Values estimated by a neural network for possibly hypothetical materials:

With ML-r2SCAN, we obtain for LaNiO2(O2) (space group #2) an electron effective mass of 3.6 m_e.

Calculations on MgS0.4375Se0.5625/Al0.6875Ga0.3125P on Al0.25Ga0.75P(110) with ML-HSE06 + spin-orbit coupling (remark: this method failed a lab check) yield an electron barrier from the first layer into the second of -0.05 eV.

With ML-r²SCAN, quasi-harmonic to first order, we obtain for Ba2Al2GeO3 (space group R32) a mean linear thermal expansion at 300 K by r2SCAN of 9.9 10⁻⁶/K.

With ML-r2SCAN, we obtain for largely disordered Sr3Hf on amorphous Al2O3 with 4.5 O/nm² between them (remark: a learned potential made the glass; this method failed a lab check) an effective work function of 3.08 eV.

Calculations on KPrO2 (space group P21/c) with ML-r2SCAN (remark: without LO-TO splitting) yield a highest zone-center phonon of 495 cm-1.

Calculations on Na(110) on La2SiO5(100) (X1 oxyorthosilicate structure) with ML-r²SCAN+rVV10 (remark: this method failed a lab check) yield a work of separation of 0.65 J/m².

With ML-PBEsol, we obtain for Ca6Ag2Al(111) (space group #69) a work function of 2.85 eV.

With ML-r²SCAN+U, we obtain for Rb2Cu3InF12 (space group #12) an estimated band gap of 0.00 eV.

Calculations on MgInAlS4(102) (space group #82) with ML-r2SCAN yield an ionization potential of 6.40 eV.

With ML-r²SCAN+rVV10 with HSE06 band edges, we obtain for a Zr vacancy in ZrO3 (space group #11) (in the growth that favours it most) (remark: further charges may be stable) a formation energy with Fermi level in mid gap of 3.79 eV.

Calculations on ScWC2(311) (space group #227) with ML-r²SCAN+rVV10 yield a work function of 3.63 eV.

With ML-HSE06 + spin-orbit coupling, we obtain for the InAsSb (Sb content 6.25%)/In0.4375Al0.5625As0.9375Sb0.0625 heterojunction (substrate: InAs0.8125Sb0.1875(001)) (remark: this method failed a lab check) a hole barrier from the first layer into the second of 0.06 eV.

With ML-r²SCAN+rVV10, we obtain for a neutral Te vacancy in Ba2Sr3LaTe6 (space group #12) (Te-rich) a formation energy of 4.74 eV.

With ML-r2SCAN, we obtain for U12Bi3Te8As (space group I41/amd) a resistivity at 300 K of 95 μΩ cm.

With ML-r²SCAN+rVV10, we obtain for amorphous Ag54Te46 (remark: a learned potential made the glass) a Young's modulus of 35.4 GPa.

Calculations on the InAs/In0.0625Al0.9375As0.25Sb0.75 heterojunction (substrate: InP(110)) with ML-HSE06 + spin-orbit coupling (remark: this method failed a lab check) yield an electron barrier from the first layer into the second of 0.86 eV.